# Output of a DFT surrogate for real and hypothetical materials

| formula | space group | theory | bulk elastic modulus [GPa] |
|---|---|---|---|
| Ca3Hg | Pnma | ML-r2SCAN meta-GGA | 23.9 |
| NaTl3Cr2Sc2Cl12 | P1 | ML-r2SCAN meta-GGA | 19.7 |
| Rb3GeF7 | P43212 | ML-r2SCAN meta-GGA | 28.3 |
| Lu5Mg3In5Cu2O20 | Cmcm | ML-r2SCAN meta-GGA | 158 |
| SrPbBr4 | C2/m | ML-r2SCAN+rVV10 | 16.1 |
| Co3Ir | P-1 | ML-r2SCAN meta-GGA | 232 |
| CaAgSn2 | Cmcm | ML-r2SCAN meta-GGA | 52 |
| Sc4TiP5 | Immm | ML-r2SCAN meta-GGA | 110 |
| WNiPd | Cmcm | ML-DFT (PBEsol) | 269 |
| Ba5Sc5Cu5Te9Se6 | P-1 | ML-r2SCAN+rVV10 | 49.7 |
| Hf3ZrNb2ZnTe4 | R-3m | ML-r2SCAN+rVV10 | 74 |
| Zr3Ag3IrOs3Pd2 | P3m1 | ML-r2SCAN meta-GGA | 190 |